Properties predicted by machine learning for possibly hypothetical materials:

We ran ML-r²SCAN on the crystalline PdRe/a-SiO2 interface (remark: a learned potential made the glass) and found that its unrelaxed work of separation is 0.77 J/m².
When HfCrTbCaO6 in Pc is calculated with ML-r²SCAN, the shear modulus is 98 GPa.